Machine-learning estimates, not calculations

When the Be(0001)/PtCoO2(01−12) (delafossite type) interface is calculated with estimated r2SCAN+rVV10 (remark: this method has passed no lab check, and failed one on pairs that react), the work of separation is 3.04 J/m². We ran estimated r2SCAN+rVV10 on ZrB12(100) on ScB2(0001) and found that its work of separation is 4.35 J/m². When LaSb(100) on ilmenite-type CaSnO3(0001) is calculated with estimated r2SCAN+rVV10 (remark: this method failed a lab check: work of separation), the work of separation is 0.72 J/m². When P6222 NbGe2(0001) on Pnnm RuP2(010) is calculated with estimated r2SCAN+rVV10 (remark: this method failed a lab check: work of separation), the work of separation is 2.49 J/m². When BaMoO3(100) on BaAg5(10-10) is calculated with estimated r2SCAN+rVV10, the work of separation is 1.36 J/m². We ran estimated r2SCAN+rVV10 on BiCuS2(001) on KMgF3(100) and found that its work of separation is 0.28 J/m².